Machine-learning estimates, not calculations

compound, symmetry, system, functional, result
HfZrO4, Pc, "La_Hf-Ta_Zr complex, an ordered alloy", ML-estimated HSE06, binding energy of the neutral pair 4.26 eV
zinc-blende GaP, -, Cd_Ga substitution paired with lanthanum on the gallium site, estimated HSE06, binding energy (positive if they attract) (Fermi level at mid-gap) 0 eV
wurtzite GaN, P63mc, Zn on Ga's site next to interstitial Na, ML-estimated HSE06, binding energy for all-neutral constituents 3.57 eV
monoclinic Ga2O3, -, missing Ga atom beside a Ba atom occupying a Ga site, ML-predicted HSE06, binding energy of the -3 complex 0.54 eV
cubic Y2O3, Ia-3, 1NN complex of substitutional Cl on the O site with the O interstitial, ML-predicted HSE06, binding energy (positive if they attract) (Cl_O(+2) + O_i(+2) → Cl_O–O_i(+4)) 0.27 eV
HfSiO4, I41/amd, Fe interstitial adjacent to the B_Hf substitutional defect, estimated HSE06, binding energy for B_Hf(-1) + Fe_i(+1) → B_Hf–Fe_i(0) 2.22 eV
rhombohedral LaAlO3, R-3c, Mg substituting for Al paired with the Lu-on-La substitution at nearest-neighbour distance, ML-HSE06, stabilization energy of the pair in Lu_La(0) + Mg_Al(+1) → Lu_La–Mg_Al(+1) 0.3 eV
zinc-blende GaSb, -, "Ag in place of one Ga atom paired with an extra, interstitial C atom", estimated HSE06, fixed-charge binding energy for Ag_Ga(-2) + C_i(0) → Ag_Ga–C_i(-2) 0.37 eV
sinoite (Si2N2O), -, P on Si's site next to Re on Si's site, ML-estimated HSE06, binding energy (positive if they attract) (P_Si(-1) + Re_Si(0) → P_Si–Re_Si(-1)) 1.03 eV
tetragonal GeO2, -, B_Ge-Na_Ge complex, estimated HSE06, binding energy (positive if they attract) (B_Ge(-1) + Na_Ge(-3) → B_Ge–Na_Ge(-4)) -0.6 eV
"crystalline InGaZnO4, with Ga and Zn ordered in rows", -, substitutional Br on the O sublattice paired with interstitial N, ML-estimated HSE06, binding energy with the Fermi level at the conduction band's bottom 0.5 eV
β-Si3N4, P63/m, La_Si-Y_Si complex, ML-estimated HSE06, binding energy (positive if they attract) (between neutral defects) 0.81 eV